{"compound": "UBa2Li2S5", "space_group": "C2/m", "method": "ML-DFT-HSE06", "predicted E_g [eV]": 2.3}
{"compound": "glassy NiNbB (atomic ratio Ni:Nb:B = 59:17:24)", "method": "ML-DFT-r2SCAN", "remark": "a learned potential made the glass", "density [g/cm³]": 8.3}